compound  space group  theory  result
Rh3Bi2Se2  R-3m  ML-DFT (r2SCAN)  total DOS at the Fermi energy 0.506 per eV per atom
ZnSTe (81.25% Te)/Hg0.0625Cd0.75Mg0.1875Se on a (001) InP substrate  -  ML-HSE06+SOC  predicted E_g(ZnS0.1875Te0.8125) 1.87 eV